Machine-learned estimates follow: all values approximate what the named method would give, and none is a calculation or measurement. Some random noise has been added.

Turning to W (110) on rutile-type IrO2 (100) with C at 8.3 atoms per nm² trapped beneath the film (remark: not checked against measurements), the surrogate r2SCAN film-substrate work of separation (including relaxation, with the impurity remaining on the surface where it is more stable) amounts to 2.2 J/m2.
For Y on Si's site next to interstitial Pd in 4H-SiC (P63mc), the binding energy E_b for neutral defects (positive means attraction) at the surrogate HSE06 level of theory is about 3.3 eV.
For the complex formed by a Se atom occupying an O lattice site and a Zn atom occupying an Y lattice site in cubic yttrium oxide (Ia-3), the pair binding energy (energy cost of separating the pair) for neutral pair from neutral constituents at the surrogate HSE06 level of theory is 2.0 eV.
Surrogate r2SCAN+rVV10 separation energy per unit area (after relaxation, impurity kept on the side that minimizes the energy) for HfO2 (110) (polar orthorhombic hafnia type) coated with TiAl (101), with 2.1 atoms/nm² of Cl at the boundary (remark: this method failed a lab check: a work of adhesion's change between two substrates): 1.2 J/m2.
We report the surrogate HSE06 binding energy (positive if they attract) (between neutral defects) for Bi on Si's site next to Li on Si's site in zinc-blende SiGe (F-43m, an ordered alloy) as 1.34 eV.
Within surrogate r2SCAN, the segregation energy (energy change on moving the dopant from inside the semiconductor to its most stable interface site) for one Zn atom in an interstitial position located at the Si (110)/TaGe2 boundary (remark: an idealized interface) comes to -2.4 eV.
Surrogate r2SCAN | a single Ta interstitial at the interface of Sc5Pb3 (relaxed from COD 2310215) on Ge (100) (remark: an idealized interface) | segregation energy per atom (most stable interface position minus a position inside the semiconductor) | -3.0 eV
Density functional theory with surrogate HSE06 puts the pairing energy (> 0 is attractive) for neutral pair from neutral constituents for the Cd(Si)–Sn(Si) complex in zinc blende Si0.5Ge0.5 (compositionally ordered alloy) at 0.5 eV.
